Estimates, from a fitted model

# ML-estimated elastic constant C11 [GPa]; ML-estimated melting temperature [K]; ML-estimated average volume per atom [Å³]; ML-estimated Debye temperature [kelvin]
DyW$_{2}$ 250 2535 19.70 260
Ta$_{0.88}$W$_{0.12}$ 290 3087 17.79 270
Mo$_{3}$Sb$_{4}$Te$_{3}$ 160 1456 23.1 280
Mg$_{0.982}$V$_{0.018}$O$_{2}$H$_{2}$ 160 1026 8.18 580
hexagonal GeMoZr (P$\bar{6}$2m, no. 189) 290 2341 17.24 400
F$_{2}$ 6.3 78.0 15.15 160
tetragonal Cl$_{4}$LiYb (I4$_{1}$/a, no. 88) 54 884 22.8 220
CoCr 330 1745 11.43 530